Machine-learning estimates for possibly hypothetical materials (not simulated directly):

We ran ML-r²SCAN with HSE06 band edges on Fe on Ca's site in CaZrTi2O7 (P-1) (in the growth that favours it most) (remark: further charges may be stable) and found that its defect formation energy at mid-gap is 0.3 eV. We ran an ML model of the study of a defect (r²SCAN, against HSE06's band edges) on a H interstitial in In$_3$O$_5$ (No. 14) (remark: further charges may be stable) and found that its E$_f$(defect) at E$_F$ = (E$_V$ + E$_C$)/2 for the most favorable chemical potentials is -0.7 eV. When Li on Te's site in LiCa8AlGeTe10S2 (I-4) (in the growth that favours it most) is calculated with ML-r²SCAN+rVV10 with HSE06 band edges (remark: further charges may be stable), the defect formation energy at mid-gap is 2.0 eV. When interstitial S in Y2Ge2O7 (Fd-3m) (in the growth that favours it most) is calculated with ML-r²SCAN with HSE06 band edges (remark: further charges may be stable), the defect formation energy at mid-gap is 6.3 eV. We ran ML-r²SCAN with HSE06 band edges on a Te antisite on the Al site in TlAlGeTe$_3$ (No. 11) (in the growth that favours it most) (remark: further charges may be stable) and found that its defect formation energy at mid-gap is 1.3 eV. When a missing O atom in In$_2$Ga$_4$HgP$_4$S$_2$O (No. 160) (in the growth that favours it most) is calculated with ML-r²SCAN+rVV10 with HSE06 band edges (remark: further charges may be stable), the defect formation energy at mid-gap is 0.5 eV. We ran an ML model of the study of a defect (r²SCAN, against HSE06's band edges) on a Te dopant on a Bi site in Bi$_2$(SeO$_3$)$_2$(SeO$_4$) (No. 15) (remark: further charges may be stable) and found that its E$_f$(defect) at E$_F$ = (E$_V$ + E$_C$)/2 for the most favorable chemical potentials is 0.8 eV. When an In antisite on the H site in In(SeH)Se (No. 9) (in the growth that favours it most) is calculated with ML-r²SCAN+rVV10 with HSE06 band edges (remark: further charges may be stable), the defect formation energy at mid-gap is 0.8 eV. We ran an ML model of the study of a defect (r²SCAN, against HSE06's band edges) on As on Si's site in Ag6SiO4(SO4) (I41/amd) (remark: further charges may be stable) and found that its E$_f$(defect) at E$_F$ = (E$_V$ + E$_C$)/2 for the most favorable chemical potentials is 0.4 eV. When Sb on Ge's site in ZnGeO3 (R3c) (in the growth that favours it most) is calculated with ML-r²SCAN with HSE06 band edges (remark: further charges may be stable), the defect formation energy at mid-gap is -0.8 eV. When a Sc dopant on a Mg site in MgHgSi$_2$P$_4$ (No. 82) (in the growth that favours it most) is calculated with ML-r²SCAN with HSE06 band edges (remark: further charges may be stable), the defect formation energy at mid-gap is 1.2 eV. When a Re self-interstitial in CaRe$_2$O$_8$ (No. 164) (in the growth that favours it most) is calculated with ML-r²SCAN with HSE06 band edges (remark: further charges may be stable), the defect formation energy at mid-gap is 4.1 eV. When Li on Cd's site in CdS (F-43m) (in the growth that favours it most) is calculated with ML-r²SCAN with HSE06 band edges (remark: further charges may be stable), the defect formation energy at mid-gap is 0.4 eV. When N on Te's site in PbTe (Fm-3m) (in the growth that favours it most) is calculated with ML-r²SCAN+rVV10 with HSE06 band edges (remark: further charges may be stable), the defect formation energy at mid-gap is 3.1 eV. We ran ML-r²SCAN with HSE06 band edges on a F dopant on a Te site in Zn$_8$TeSe$_7$ (No. 216) (in the growth that favours it most) (remark: further charges may be stable) and found that its defect formation energy at mid-gap is 0.9 eV. We ran an ML model of the study of a defect (r²SCAN, against HSE06's band edges) on a Cu dopant on a La site in La$_2$MoO$_6$ (No. 41) (remark: further charges may be stable) and found that its E$_f$(defect) at E$_F$ = (E$_V$ + E$_C$)/2 for the most favorable chemical potentials is 1.6 eV. We ran ML-r²SCAN+rVV10 with HSE06 band edges on a Nd dopant on a Cd site in Cd$_9$SnTe$_6$Se$_4$ (No. 9) (in the growth that favours it most) (remark: further charges may be stable) and found that its defect formation energy at mid-gap is 1.4 eV. When K vacancy in K3AlSe3 (P21/c) (in the growth that favours it most) is calculated with ML-r²SCAN with HSE06 band edges (remark: further charges may be stable), the defect formation energy at mid-gap is 0.0 eV. When a H interstitial in La$_3$Ga$_5$O$_{12}$ (No. 230) is calculated with an ML model of the study of a defect (r²SCAN, against HSE06's band edges) (remark: further charges may be stable), the E$_f$(defect) at E$_F$ = (E$_V$ + E$_C$)/2 for the most favorable chemical potentials is 0.4 eV. We ran ML-r²SCAN with HSE06 band edges on Gd on Sr's site in Ba3Sr4O7 (Immm) (in the growth that favours it most) (remark: further charges may be stable) and found that its defect formation energy at mid-gap is -1.7 eV. We ran an ML model of the study of a defect (r²SCAN, against HSE06's band edges) on a Li dopant on a Mg site in MgZnO$_2$ (No. 156) (remark: further charges may be stable) and found that its E$_f$(defect) at E$_F$ = (E$_V$ + E$_C$)/2 for the most favorable chemical potentials is 0.6 eV. When a missing O atom in Pr$_6$MoO$_{12}$ (No. 148) (in the growth that favours it most) is calculated with ML-r²SCAN with HSE06 band edges (remark: further charges may be stable), the defect formation energy at mid-gap is -0.7 eV. We ran ML-r²SCAN+rVV10 with HSE06 band edges on a Be antisite on the In site in BeInPSe (No. 160) (in the growth that favours it most) (remark: further charges may be stable) and found that its defect formation energy at mid-gap is 0.0 eV. We ran ML-r²SCAN+rVV10 with HSE06 band edges on S on P's site in RbPuP2S7 (P21/c) (in the growth that favours it most) (remark: further charges may be stable) and found that its defect formation energy at mid-gap is 1.8 eV. When interstitial B in KLiZn2As2 (P-3m1) is calculated with an ML model of the study of a defect (r²SCAN+rVV10, against HSE06's band edges) (remark: further charges may be stable), the E$_f$(defect) at E$_F$ = (E$_V$ + E$_C$)/2 for the most favorable chemical potentials is 3.9 eV. When a Zn dopant on an Al site in AlS (No. 44) (in the growth that favours it most) is calculated with ML-r²SCAN+rVV10 with HSE06 band edges (remark: further charges may be stable), the defect formation energy at mid-gap is 0.8 eV. We ran an ML model of the study of a defect (r²SCAN, against HSE06's band edges, with one trapped carrier's self-interaction removed) on a Rb dopant on a Ca site in CaSnO$_3$ (No. 62) (remark: further charges may be stable) and found that its E$_f$(defect) at E$_F$ = (E$_V$ + E$_C$)/2 for the most favorable chemical potentials is 2.4 eV. We ran ML-r²SCAN with HSE06 band edges on interstitial H in BaGaF5 (P212121) (in the growth that favours it most) (remark: further charges may be stable) and found that its defect formation energy at mid-gap is 0.6 eV. When a Cu dopant on a Mg site in MgBe$_2$Se$_3$ (No. 44) (in the growth that favours it most) is calculated with ML-r²SCAN+rVV10 with HSE06 band edges (remark: further charges may be stable), the defect formation energy at mid-gap is -0.1 eV. We ran ML-r²SCAN with HSE06 band edges on a Li dopant on a Ca site in CaZrO$_3$ (No. 62) (in the growth that favours it most) (remark: further charges may be stable) and found that its defect formation energy at mid-gap is 0.1 eV. When a Ta antisite on the Gd site in GdTaO$_4$ (No. 15) (in the growth that favours it most) is calculated with ML-r²SCAN with HSE06 band edges (remark: further charges may be stable), the defect formation energy at mid-gap is -0.8 eV. We ran an ML model of the study of a defect (r²SCAN, against HSE06's band edges) on Sn on Mo's site in WMoO6 (Amm2) (remark: further charges may be stable) and found that its E$_f$(defect) at E$_F$ = (E$_V$ + E$_C$)/2 for the most favorable chemical potentials is 3.7 eV.